Crystal	Method	Remark	Change in threshold voltage [V]
amorphous SiO₂/HfO₂ with a mixed-oxide dipole layer (50% Yb, 50% V)	ML-r2SCAN meta-GGA	a learned potential made the glass; this method failed a lab check; the HfO2 is largely crystalline	-0.122